Rough figures, taken from calculations and perturbed at random

compound  space group  case  method  remark  result
hexagonal GaN  -  P on the N site paired with a N interstitial  approximate HSE06  -  ε(0/-1) − E_V 2.6 eV
zinc-blende AlAs  F-43m  V_Al vacancy  approximate HSE06  v_Al can rearrange into a lower defect  -1/-2 ionization level above the VBM 0.86 eV
C  Fd-3m  single N atom replacing C with substitutional Si on the C site as its nearest neighbour  approximate HSE06  -  location of ε(0/-1) above the valence band edge 4.69 eV
A-type La2O3  -  C on the La site  approximate HSE06  a lower state of C_La(+2) may be missing; C_La can rearrange into a lower defect  transition level above valence band (+2/+1) 0.56 eV
wurtzite ZnO  P63mc  H_i interstitial beside the oxygen vacancy  approximate HSE06  the atom fills the vacancy  +3/+1 level relative to the VBM 0.73 eV
zinc-blende InP  -  Be_In-Cd_In pair  approximate HSE06  the host may rearrange around Be_In–Cd_In(0)  0/-2 level relative to the VBM 0.38 eV
m-ZrO2  -  N substituting for O next to the Nb_Zr substitutional defect  approximate HSE06  -  transition level above valence band (+3/0) 1.73 eV
monoclinic HfO2  -  Si at a Hf site next to a Ta atom occupying a Hf site  approximate HSE06  some electrons of Si_Hf–Ta_Hf(-2) may be the host's own; some electrons of Si_Hf–Ta_Hf(-3) may be the host's own  thermodynamic -2/-3 level above the valence band 5.62 eV
w-AlN  -  complex of silicon in place of one aluminum atom and the nitrogen vacancy  approximate HSE06  -  transition level above valence band (-1/-3) 5.34 eV
zinc-blende GaP  -  Cd occupying one Ga site immediately neighbouring the Ga monovacancy  approximate HSE06  Cd_Ga–v_Ga can rearrange into a lower defect  transition level above valence band (-2/-3) 1.12 eV
B1 MgO  -  1NN complex of interstitial H with Na occupying one Mg site  approximate HSE06  -  thermodynamic 0/-2 level above the valence band 5.85 eV
diamond cubic Si  Fd-3m  As_Si-F_i complex  approximate HSE06  -  transition level above valence band (+2/0) 0.48 eV
h-BN  P63/mmc  nearest-neighbour pair of N at a site normally held by B and the C-on-B substitution  approximate HSE06  -  ε(+2/+1) referenced to the valence band edge 0.84 eV
germanium  -  missing Ge atom  approximate HSE06  at or just beyond a band edge in HSE06  +1/0 thermodynamic level (from VBM) 0.01 eV
4H-SiC  -  Si on C's site next to interstitial F  approximate HSE06  -  location of ε(+1/-1) above the valence band edge 1.3 eV
α-Al2O3  R-3c  single C atom replacing O paired with Mg at a site normally held by Al at nearest-neighbour distance  approximate HSE06  the host may rearrange around C_O–Mg_Al(+3)  (+3/+2) level measured from the valence band maximum 1.71 eV
c-In2O3  -  F_i interstitial  approximate HSE06  F_i can rearrange into a lower defect  transition level above valence band (0/-1) 0.78 eV
alpha-quartz SiO2  P3221  Mg occupying one Si site with interstitial F as its nearest neighbour  approximate HSE06  Mg_Si–F_i(-3) may not be converged; Mg_Si–F_i can rearrange into a lower defect  -2/-3 ionization level above the VBM 5.02 eV
zinc-blende GaAs  -  complex of B replacing a Ga atom and a Ga atom occupying an As site  approximate HSE06  B_Ga–Ga_As(-2) can rearrange into a lower defect; B_Ga–Ga_As can rearrange into a lower defect  transition level above valence band (-1/-2) 0.76 eV
orthorhombic Si2N2O  -  oxygen substituting for nitrogen paired with oxygen at a nitrogen site  approximate HSE06  the host may rearrange around O_N–O_N(0); the host may rearrange around O_N–O_N(-1)  transition level above valence band (0/-1) 4.69 eV
rhombohedral LaAlO3  -  nearest-neighbor pair of the oxygen vacancy and strontium replacing a lanthanum atom  approximate HSE06  -  location of ε(0/-1) above the valence band edge 3.67 eV
β-Ga2O3  -  Sn_Ga-H_i complex  approximate HSE06  -  transition level above valence band (+2/0) 3.89 eV
cubic Y2O3  Ia-3  nearest-neighbor pair of Zr replacing an Y atom and F in place of one O atom  approximate HSE06  -  E(+2/+1) − E_VBM 4.62 eV
fluorite CaF2  -  Y at a site normally held by Ca adjacent to Y occupying one Ca site  approximate HSE06  the host may rearrange around Y_Ca–Y_Ca(-1); the host may rearrange around Y_Ca–Y_Ca(-2)  transition level above valence band (-1/-2) 9.88 eV